# Values estimated by a neural network for possibly hypothetical materials (not simulated directly)

KNbO3/KTa0.5Nb0.5O3 interface (substrate: GdScO3(001)) by an ML model of a dielectric-dependent hybrid with spin–orbit coupling (remark: this method failed a lab check) => conduction-band offset (KTa0.5Nb0.5O3 minus KNbO3) 0.28 eV